| crystal | method | remark | result |
|---|---|---|---|
| SrTi0.75Ge0.25O3/KTaO3 heterostructure on a (001) NdScO3 substrate | an ML model of a dielectric-dependent hybrid+SOC | this method failed a lab check | barrier height for holes going from SrTi0.75Ge0.25O3 to KTaO3 0.3 eV |
| β-(Al0.75In0.25)2O3/β-Al0.25In0.25Ga1.5O3 heterostructure on a (001) β-Al1.5In0.5O3 substrate | an ML model of a dielectric-dependent hybrid+SOC | this method failed a lab check | barrier height for holes going from β-Al1.5In0.5O3 to β-Al0.25In0.25Ga1.5O3 -0.3 eV |
| β-Al0.5In0.5GaO3/β-Al0.5In0.25Ga1.25O3 heterostructure on a (−201) β-Al0.5Ga1.5O3 substrate | an ML model of a dielectric-dependent hybrid+SOC | this method failed a lab check | barrier height for holes going from β-Al0.5In0.5GaO3 to β-Al0.5In0.25Ga1.25O3 0.3 eV |
| SrTiO3/LaYO3 heterostructure on a (001) SrTiO3 substrate | an ML model of a dielectric-dependent hybrid+SOC | this method failed a lab check | barrier height for holes going from SrTiO3 to LaYO3 0.3 eV |
| LaLuO3/K0.5Ag0.5SbO3 heterostructure on a (001) GdScO3 substrate | an ML model of a dielectric-dependent hybrid+SOC | this method failed a lab check | barrier height for holes going from LaLuO3 to K0.5Ag0.5SbO3 0.0 eV |
| Sr0.5Ca0.5SnO3/NaSbO3 on NaSbO3(001) | an ML model of a dielectric-dependent hybrid+SOC | this method failed a lab check | barrier height for holes going from Sr0.5Ca0.5SnO3 to NaSbO3 0.4 eV |
| KNbO3/Ba0.5Pb0.5Hf0.25Sn0.75O3 on BaTiO3(001) | an ML model of a dielectric-dependent hybrid+SOC | this method failed a lab check | barrier height for holes going from KNbO3 to Ba0.5Pb0.5Hf0.25Sn0.75O3 -0.1 eV |
| BaTiO3/Sr0.5Ca0.5HfO3 on KTaO3(001) | an ML model of a dielectric-dependent hybrid+SOC | this method failed a lab check | barrier height for holes going from BaTiO3 to Sr0.5Ca0.5HfO3 0.8 eV |
| β-(Al0.75Ga0.25)2O3/β-Ga2O3 heterostructure on a (010) β-Ga2O3 substrate | an ML model of a dielectric-dependent hybrid+SOC | this method failed a lab check | barrier height for holes going from β-Al1.5Ga0.5O3 to β-Ga2O3 -0.1 eV |
| BaTiO3/LaInO3 heterostructure on a (001) Ba0.5Ca0.5HfO3 substrate | an ML model of a dielectric-dependent hybrid+SOC | this method failed a lab check | barrier height for holes going from BaTiO3 to LaInO3 0.3 eV |
| β-AlIn0.25Ga0.75O3/β-Al0.75In0.5Ga0.75O3 heterostructure on a (−201) β-Ga2O3 substrate | an ML model of a dielectric-dependent hybrid+SOC | this method failed a lab check | barrier height for holes going from β-AlIn0.25Ga0.75O3 to β-Al0.75In0.5Ga0.75O3 -0.4 eV |
| CaSnO3/LaScO3 on La0.5Y0.5Al0.25Lu0.75O3(001) | an ML model of a dielectric-dependent hybrid+SOC | this method failed a lab check | barrier height for holes going from CaSnO3 to LaScO3 -0.8 eV |
| PbTiO3/LaSc0.75Lu0.25O3 heterostructure on a (001) LaAlO3 substrate | an ML model of a dielectric-dependent hybrid+SOC | this method failed a lab check | barrier height for holes going from PbTiO3 to LaSc0.75Lu0.25O3 0.8 eV |
| KTaO3/K0.5Na0.5TaO3 heterostructure on a (001) SrZrO3 substrate | an ML model of a dielectric-dependent hybrid+SOC | this method failed a lab check | barrier height for holes going from KTaO3 to K0.5Na0.5TaO3 0.0 eV |
| KTa0.5Sb0.5O3/BiAl0.25Sc0.75O3 heterostructure on a (001) SrTiO3 substrate | an ML model of a dielectric-dependent hybrid+SOC | this method failed a lab check | barrier height for holes going from KTa0.5Sb0.5O3 to BiAl0.25Sc0.75O3 -1.5 eV |
| β-In0.25Ga1.75O3/β-Al1.25In0.5Ga0.25O3 on β-Al0.25Ga1.75O3(010) | an ML model of a dielectric-dependent hybrid+SOC | this method failed a lab check | barrier height for holes going from β-In0.25Ga1.75O3 to β-Al1.25In0.5Ga0.25O3 0.1 eV |
| LaSc0.25In0.75O3/Sr0.5Ca0.5Sn0.25Ti0.75O3 heterostructure on a (001) LuSc0.25In0.75O3 substrate | an ML model of a dielectric-dependent hybrid+SOC | this method failed a lab check | barrier height for holes going from LaSc0.25In0.75O3 to Sr0.5Ca0.5Sn0.25Ti0.75O3 0.1 eV |
| La0.5Y0.5LuO3/Sr0.5Pb0.5Sn0.75Ti0.25O3 heterostructure on a (001) Sr0.5Pb0.5Sn0.75Ti0.25O3 substrate | an ML model of a dielectric-dependent hybrid+SOC | this method failed a lab check | barrier height for holes going from La0.5Y0.5LuO3 to Sr0.5Pb0.5Sn0.75Ti0.25O3 0.0 eV |
| PbZrO3/BaSn0.5Ge0.5O3 on PbHf0.25Sn0.75O3(001) | an ML model of a dielectric-dependent hybrid+SOC | this method failed a lab check | barrier height for holes going from PbZrO3 to BaSn0.5Ge0.5O3 0.9 eV |
| KNbO3/PbTiO3 heterostructure on a (001) PbSnO3 substrate | an ML model of a dielectric-dependent hybrid+SOC | this method failed a lab check | barrier height for holes going from KNbO3 to PbTiO3 -0.8 eV |
| KNbO3/K0.5Na0.5SbO3 heterostructure on a (001) NaNbO3 substrate | an ML model of a dielectric-dependent hybrid+SOC | this method failed a lab check | barrier height for holes going from KNbO3 to K0.5Na0.5SbO3 0.6 eV |
| Ba0.5Sr0.5TiO3/PbHf0.5Ge0.5O3 heterostructure on a (001) LaScO3 substrate | an ML model of a dielectric-dependent hybrid+SOC | this method failed a lab check | barrier height for holes going from Ba0.5Sr0.5TiO3 to PbHf0.5Ge0.5O3 -0.4 eV |
| Sr0.5Ca0.5TiO3/La0.5Y0.5Al0.5Lu0.5O3 on Ba0.5Sr0.5TiO3(001) | an ML model of a dielectric-dependent hybrid+SOC | this method failed a lab check | barrier height for holes going from Sr0.5Ca0.5TiO3 to La0.5Y0.5Al0.5Lu0.5O3 0.0 eV |
| BaSn0.25Ti0.75O3/Ba0.5Sr0.5ZrO3 heterostructure on a (001) BaZr0.25Ti0.75O3 substrate | an ML model of a dielectric-dependent hybrid+SOC | this method failed a lab check | barrier height for holes going from BaSn0.25Ti0.75O3 to Ba0.5Sr0.5ZrO3 0.5 eV |
| β-AlIn0.5Ga0.5O3/β-Al1.25In0.5Ga0.25O3 heterostructure on a (001) β-AlIn0.25Ga0.75O3 substrate | an ML model of a dielectric-dependent hybrid+SOC | this method failed a lab check | barrier height for holes going from β-AlIn0.5Ga0.5O3 to β-Al1.25In0.5Ga0.25O3 0.1 eV |
| PbZrO3/LaScO3 heterostructure on a (001) PbHfO3 substrate | an ML model of a dielectric-dependent hybrid+SOC | this method failed a lab check | barrier height for holes going from PbZrO3 to LaScO3 0.8 eV |
| SrGeO3/LaAlO3 heterostructure on a (001) SrTiO3 substrate | an ML model of a dielectric-dependent hybrid+SOC | this method failed a lab check | barrier height for holes going from SrGeO3 to LaAlO3 0.0 eV |
| SrSnO3/BaSn0.5Ge0.5O3 on K0.5Ag0.5Ta0.75Sb0.25O3(001) | an ML model of a dielectric-dependent hybrid+SOC | this method failed a lab check | barrier height for holes going from SrSnO3 to BaSn0.5Ge0.5O3 -0.6 eV |
| BaTiO3/NaTaO3 heterostructure on a (001) SrTiO3 substrate | an ML model of a dielectric-dependent hybrid+SOC | this method failed a lab check | barrier height for holes going from BaTiO3 to NaTaO3 0.7 eV |
| Ca0.5Pb0.5TiO3/KNbO3 on SrHf0.25Ti0.75O3(001) | an ML model of a dielectric-dependent hybrid+SOC | this method failed a lab check | barrier height for holes going from Ca0.5Pb0.5TiO3 to KNbO3 1.2 eV |
| β-Al1.25Ga0.75O3/β-Al0.75Ga1.25O3 on β-Ga2O3(001) | an ML model of a dielectric-dependent hybrid+SOC | this method failed a lab check | barrier height for holes going from β-Al1.25Ga0.75O3 to β-Al0.75Ga1.25O3 -0.1 eV |
| β-Al0.5In0.25Ga1.25O3/β-Al0.5Ga1.5O3 on β-AlGaO3(010) | an ML model of a dielectric-dependent hybrid+SOC | this method failed a lab check | barrier height for holes going from β-Al0.5In0.25Ga1.25O3 to β-Al0.5Ga1.5O3 0.1 eV |